Ca3GeH4I3N4 (I-42m) / ML-r2SCAN / electronic permittivity 3.94
Mg3Sb2 (Ia-3) / ML-HSE06 / electronic permittivity 8.4
CsGaBiH (P3m1) / ML-r2SCAN / electronic permittivity by r2SCAN 10.9
Ag2InScO4 (P-3m1) / ML-r²SCANh / electronic permittivity 4.81
YNi(TeO4)(OH)3 (Pnma) / ML-HSE06 / electronic permittivity 3.30
strontium zincate (Pnma) / ML-r2SCAN / electronic permittivity 3.84
Ba2Zn2SiGeO8 (C2) / ML-r2SCAN / electronic permittivity 3.16
Cs2(O3)2(O2)Cl2 (Cmmm) / ML-HSE06 / electronic permittivity 2.29
ordered Cd0.75Zn0.25Se (I-42m) / ML-HSE06 / electronic permittivity 6.07
vanadium yttrium oxide V3YO8 (C2/m) / ML-HSE06 / electronic permittivity 4.29
SrMn(VO4)2 (C2/m) / ML-r²SCAN+U and HSE06 / electronic permittivity 4.15
caesium hexafluoroiridate(IV) (P-3m1) / ML-HSE06 / electronic permittivity 2.33
Cu8Fe2O5(PO4)4 (C2) / ML-r²SCAN+U and HSE06 / electronic permittivity 3.74
Sc2Te2S (Pbcn) / ML-r2SCAN / electronic permittivity by r2SCAN 10.8
Fr3KBi4C8O24 (P-1) / ML-r2SCAN / electronic permittivity 3.12
YSbS3 (P21/m) / ML-r2SCAN / electronic permittivity 7.73